Estimates for ideal, clean interfaces

Within ML-estimated r²SCAN+rVV10, a cubic ZrMo2(100)/pyrite-type palladium diarsenide (100) junction is found to have a work of separation of 3.75 J/m².